Be$_{2}$GeSiN$_{4}$ in P2$_{1}$ was studied in ML-r²SCAN, where its electronic permittivity equals 4.53.